Predictions of a model fitted to DFT for real and hypothetical materials

crystal & functional & remark & work of separation [J/m²] \\
\hline
SrO(100) on top of NbTe4(100) & ML-r2SCAN+rVV10 & this method failed a lab check & 0.38 \\
ZnAl2S4(110) on top of As2Te3(201) & ML-r2SCAN+rVV10 & this method failed a lab check & 0.25 \\
Bi4Si3O12(100) on top of hexagonal MoTe2(0001) & ML-r2SCAN+rVV10 & this method failed a lab check & 0.17 \\
SrO2(001) on top of SnWO4(100) & ML-r2SCAN+rVV10 & this method failed a lab check & 0.36 \\
Fm-3m Rh(110) on R-3c LaAlO3(01-12) & ML-r2SCAN+rVV10 & this method failed a lab check & 1.82 \\
CaTe(100) on top of Au(100) & ML-r2SCAN+rVV10 & this method failed a lab check & 1.21 \\
Cmcm ZrSi2(001) on P63/mmc Tl(10-10) & ML-r2SCAN+rVV10 & this method failed a lab check & 1.28 \\
monoclinic HfO2(11-1) on top of SrS(100) & ML-r2SCAN+rVV10 & this method failed a lab check & 0.73 \\
Pnma CaSnO3(010) on P-3m1 SrMg2Bi2(0001), fit 3 & ML-r2SCAN+rVV10 & this method failed a lab check & 1.90 \\
LiPb(11-20) on top of rhombohedral LaAlO3(10-14) & ML-r2SCAN+rVV10 & this method failed a lab check & 1.06 \\
Pt(111) on top of trigonal GeO2(10-10) & ML-r2SCAN+rVV10 & this method failed a lab check & 2.32 \\
SrAu2O4(100) on top of PdGa(111) & ML-r2SCAN+rVV10 & this method failed a lab check & 3.17 \\
P42/nmc Nb4O5(100) on P63/mmc PdTe(10-10) & ML-r2SCAN+rVV10 & this method failed a lab check & 2.33 \\
W2B(101) on top of SrTiO3(110) & ML-r2SCAN+rVV10 & this method failed a lab check & 2.05 \\
Cr(100) on top of AlB2-type YSi2(10-10) & ML-r2SCAN+rVV10 & this method failed a lab check & 3.15 \\
SnTe(100) on top of TbMg(110) & ML-r2SCAN+rVV10 & this method failed a lab check & 1.79 \\
Sb2Te3(0001) on top of K2SO4(001) & ML-r2SCAN+rVV10 & this method failed a lab check & 0.18 \\
Tl(10-10) on top of NaYS2(0001) & ML-r2SCAN+rVV10 & this method failed a lab check & 0.46 \\
Ag4SiO4(110) on top of CuBS2(110) & ML-r2SCAN+rVV10 & this method failed a lab check & 0.75 \\
YCrO3(100) on top of Zn2V2O7(110) & ML-r2SCAN+rVV10 & this method failed a lab check & 1.82 \\
AgGaS2(101) on top of cubic CdSe(110) & ML-r2SCAN+rVV10 & this method failed a lab check & 0.54 \\
Bi(0001) on top of TmOI(001) & ML-r2SCAN+rVV10 & this method failed a lab check & 0.22 \\
hexagonal Co(10-11) on top of Rh(111) & ML-r2SCAN+rVV10 & this method failed a lab check & 5.05 \\
LiBr(110) on top of trigonal SiO2(10-10), fit 2 & ML-r2SCAN+rVV10 & this method failed a lab check & 1.44 \\
PdS2(001) on top of AgScO2(0001) & ML-r2SCAN+rVV10 & this method failed a lab check & 1.04 \\
MgF2(110) on top of FeSi(110) & ML-r2SCAN+rVV10 & this method failed a lab check & 0.58 \\
PbS(100) on top of FeNi3(100) & ML-r2SCAN+rVV10 & this method failed a lab check & 2.28 \\
IrSi(010) on top of Cr(100) & ML-r2SCAN+rVV10 & this method failed a lab check & 3.62 \\
Ba2MgWO6(111) on top of trigonal La2O3(0001) & ML-r2SCAN+rVV10 & this method failed a lab check & 1.07 \\
P63/mmc Er(10-10) on P42/nmc ZrO2(100) & ML-r2SCAN+rVV10 & this method failed a lab check & 2.24 \\
TbZn(110) on top of KYO2(10-14) (R-3m), fit 2 & ML-r2SCAN+rVV10 & this method failed a lab check & 0.96 \\
Sn(101) on top of MgBr2(0001) & ML-r2SCAN+rVV10 & this method failed a lab check & 0.23 \\